Surrogate-model predictions

With surrogate r²SCAN+rVV10, we obtain for the BaMg2Bi2(10-11) [P-3m1]/Sr2NBr(10-14) [R-3m] interface a separation work of 0.63 J/m^2.
With surrogate r²SCAN+rVV10, we obtain for the MoN(10-10) [P6_3mc]/ZnSe(100) [F-43m] interface (remark: this method failed a lab check: work of separation) a separation work of 1.39 J/m^2.
Calculations on the LaMg3(110) [Fm-3m]/CdSnAs2(110) [I-42d] interface with surrogate r²SCAN+rVV10 (remark: this method failed a lab check: work of separation) yield a separation work of 1.69 J/m^2.
With surrogate r²SCAN+rVV10, we obtain for the Ba2HfS4(001) [I4/mmm]/InSe(0001) [P6_3/mmc] interface a separation work of 0.3 J/m^2.
With surrogate r²SCAN+rVV10, we obtain for the Mg(10-11) [P6_3/mmc]/SrS2(001) [I4/mcm] interface (remark: this method failed a lab check: work of separation) a separation work of 2.05 J/m^2.
With surrogate r²SCAN+rVV10, we obtain for the Co2Al9(001) [P2_1/c]/BiOCl(001) [P4/nmm] interface (remark: this method failed a lab check: work of separation) a separation work of 0.47 J/m^2.
With surrogate r²SCAN+rVV10, we obtain for the NbGa3(001) [I4/mmm]/GaAs(100) [F-43m] interface (remark: this method failed a lab check: work of separation) a separation work of 1.74 J/m^2.
With surrogate r²SCAN+rVV10, we obtain for Fd-3m HfW2(111) on Pm-3m SrMg(111) a separation work of 2.8 J/m^2.
With surrogate r²SCAN+rVV10, we obtain for P4/mmm FeNi(101) on Pm-3m YPd3(111) a separation work of 3.24 J/m^2.
With surrogate r²SCAN+rVV10, we obtain for Os(0001) on top of LiAlO2(100) (remark: this method failed a lab check: a work of adhesion's change between two substrates) an ideal work of separation (W_sep) of 0.69 J/m^2.
Calculations on Na(110) on MgCO3(10−14) (calcite structure) with surrogate r²SCAN+rVV10 (remark: this method failed a lab check: a work of adhesion's change between two substrates) yield an ideal work of separation (W_sep) of 0.52 J/m^2.
With surrogate r²SCAN+rVV10, we obtain for Pd(001) on top of Ta2C(01−11) (remark: this method has passed no lab check, and failed one on pairs that react) an ideal work of separation (W_sep) of 4.32 J/m^2.